Task: estimate the ML-r2SCAN+rVV10 result for a film of Sb(0001) on Sn-ended SrSnO₃(010) (remark: this method failed a lab check).
Answer: reversible work per unit area to separate the interface into two free surfaces 0.61 J/m2

Q: What does ML-r2SCAN+rVV10 give for a film of Ir(111) on VB(111) (remark: this method failed a lab check)?
A: The reversible work per unit area to separate the interface into two free surfaces is 5.33 J/m2.

Task: estimate the ML-r2SCAN+rVV10 result for a film of Au(001) on Zr-ended Zr₂SnC(0001) (remark: this method failed a lab check).
Answer: reversible work per unit area to separate the interface into two free surfaces 4.33 J/m2

Task: estimate the ML-r2SCAN+rVV10 result for a film of TiN(001) on TiC(001) (remark: this method failed a lab check).
Answer: reversible work per unit area to separate the interface into two free surfaces 1.51 J/m2

Q: What does ML-r2SCAN+rVV10 give for a film of CuZn(110) on Ru-ended RuSi(111) (remark: this method failed a lab check)?
A: The reversible work per unit area to separate the interface into two free surfaces is 2.84 J/m2.

Task: estimate the ML-r2SCAN+rVV10 result for a film of Zn(0001) on MgTiO₃(0001) (remark: this method failed a lab check).
Answer: reversible work per unit area to separate the interface into two free surfaces 0.68 J/m2

Task: estimate the ML-r2SCAN+rVV10 result for a film of Zn(0001) on GaPO₄(01−12) (remark: this method failed a lab check).
Answer: reversible work per unit area to separate the interface into two free surfaces 0.47 J/m2

Q: What does ML-r2SCAN+rVV10 give for a film of Co(0001) on AlF₃(01−12) (remark: this method failed a lab check)?
A: The reversible work per unit area to separate the interface into two free surfaces is 0.44 J/m2.

Q: What does ML-r2SCAN+rVV10 give for a film of Ce(111) on polar orthorhombic hafnia-type ZrO₂(100) (remark: this method failed a lab check)?
A: The reversible work per unit area to separate the interface into two free surfaces is 2.12 J/m2.

Task: estimate the ML-r2SCAN+rVV10 result for a film of Sr(111) on MoO₂(010) (remark: this method failed a lab check).
Answer: reversible work per unit area to separate the interface into two free surfaces 2.26 J/m2

Task: estimate the ML-r2SCAN+rVV10 result for Mo(110) on MoSi2(101) (molybdenum disilicide structure) (remark: this method failed a lab check).
Answer: reversible work per unit area to separate the interface into two free surfaces 4.60 J/m2

Q: What does ML-r2SCAN+rVV10 give for a film of Os(0001) on TiC(110) (remark: this method failed a lab check)?
A: The reversible work per unit area to separate the interface into two free surfaces is 5.47 J/m2.

Q: What does ML-r2SCAN+rVV10 give for a film of Al₃Sc(111) on BaO-ended BaSnO₃(001) (remark: this method failed a lab check)?
A: The reversible work per unit area to separate the interface into two free surfaces is 0.84 J/m2.

Q: What does ML-r2SCAN+rVV10 give for a film of Zn(0001) on SrO(001) (remark: this method failed a lab check)?
A: The reversible work per unit area to separate the interface into two free surfaces is 0.81 J/m2.

Q: What does ML-r2SCAN+rVV10 give for a film of Tl(0001) on corundum-type Al₂O₃(11−20) (remark: this method failed a lab check)?
A: The reversible work per unit area to separate the interface into two free surfaces is 0.48 J/m2.

Task: estimate the ML-r2SCAN+rVV10 result for a film of Ga(010) on corundum-type In₂O₃(11−20) (remark: this method failed a lab check).
Answer: reversible work per unit area to separate the interface into two free surfaces 1.57 J/m2

Q: What does ML-r2SCAN+rVV10 give for a film of Ta(110) on Sr₂TiO₄(001) (remark: this method failed a lab check)?
A: The reversible work per unit area to separate the interface into two free surfaces is 1.55 J/m2.

Q: What does ML-r2SCAN+rVV10 give for a film of Bi(0001) on MgAl₂O₄(001) (remark: this method failed a lab check)?
A: The reversible work per unit area to separate the interface into two free surfaces is 0.31 J/m2.

Q: What does ML-r2SCAN+rVV10 give for a film of Al(111) on NbB(111) (remark: this method failed a lab check)?
A: The reversible work per unit area to separate the interface into two free surfaces is 3.25 J/m2.

Q: What does ML-r2SCAN+rVV10 give for a film of Sn(100) on OsO₂(110) (remark: this method failed a lab check)?
A: The reversible work per unit area to separate the interface into two free surfaces is 1.83 J/m2.

Task: estimate the ML-r2SCAN+rVV10 result for W(110) on PtCoO2(01−12) (delafossite structure) (remark: this method failed a lab check).
Answer: reversible work per unit area to separate the interface into two free surfaces 3.68 J/m2

Q: What does ML-r2SCAN+rVV10 give for a film of Zr(0001) on Ta₂O₅(111) (remark: this method failed a lab check)?
A: The reversible work per unit area to separate the interface into two free surfaces is 2.79 J/m2.

Task: estimate the ML-r2SCAN+rVV10 result for a film of Pb(001) on ZnO(11−20) (remark: this method failed a lab check).
Answer: reversible work per unit area to separate the interface into two free surfaces 0.66 J/m2

Task: estimate the ML-r2SCAN+rVV10 result for K(110) on LiF(110) (rock salt structure) (remark: this method failed a lab check).
Answer: reversible work per unit area to separate the interface into two free surfaces 0.22 J/m2